Values estimated by a neural network (not first-principles results).

| Crystal | Functional | Unrelaxed separation energy per unit area [J m⁻²] |
|---|---|---|
| Ni(100)/1L BiOBr | ML-r2SCAN+rVV10 | 0.70 |